Estimated by a model fitted to DFT

Compound; Theory; Remark; W_sep [J m-2]
Fm-3m Ir(111) on P42/mnm V8N(110); ML-r2SCAN+rVV10; -; 6.31
Mo(100)/CaZrO3(001); ML-r2SCAN+rVV10; this method failed a lab check: work of separation; 2.34
NdGa2(0001)/Pd2Si(0001); ML-r2SCAN+rVV10; -; 2.91
Ra(110)/Ti2InN(0001); ML-r2SCAN+rVV10; -; 1.54